The (001) facet of Pd₂Rh [I4/mmm, tetragonal] was studied in ML-r2SCAN, where its surface energy γ equals 1.78 J/m2.
Within ML-PBEsol, the (100) surface of RbRhPb4 [I4/mcm] is found to have a surface energy γ of 0.37 J/m2.